Properties predicted by machine learning for real and hypothetical materials:

[ML-r2SCAN+rVV10] C9H8ClCoN3O3 (space group Cc): ρ_calc = 1.93 g/cm^3
[ML-r2SCAN+rVV10 shifted to the HSE06 gap] C13H17NOS (space group P-1): Abbe number = 24.2
[ML-r2SCAN] Sc6InSi2 (space group Immm): net magnetization = 0.005 μB/atom
[ML-r2SCAN] Sc6ZnInIr4Au4 (space group Fm-3m): SOC-corrected cohesive energy = 5.04 eV per atom
[ML-r2SCAN] Cs12Y2Be2Ag4Au9 (space group Pmmm): average sound speed v_avg = 1.24 km s⁻¹
[ML-r2SCAN+rVV10] TaCu3Po4 (space group P-43m): predicted SOC-corrected minimum direct gap = 1.26 eV
[ML-r2SCAN] Pb2WO5 (space group C2/m): vibrational Helmholtz free energy at 1000 K = -343 meV atom⁻¹
[ML-r2SCAN+rVV10] (H3O)CdF3 (space group C2/c): zero-point energy correction = 144 meV atom⁻¹
[ML-r2SCAN + SOC] Ba6La2Al4O15 (space group Cmc21): r2SCAN+SOC band gap = 4.41 eV
[ML-r2SCAN shifted to the HSE06 gap] BaSrV3F11 (space group C2221): long-wavelength refractive index = 1.65
[ML-r2SCAN] PrNiCuAl2 (space group P4/nmm): plasmonic quality factor −ε_1/ε_2 at 633 nm = 0.35
[ML-r2SCAN with HSE06's shift] amorphous Si0.59B0.41O0.753N0.695 (remark: a learned potential made the glass; this method failed a lab check): refractive index at a wavelength of 633 nm = 1.700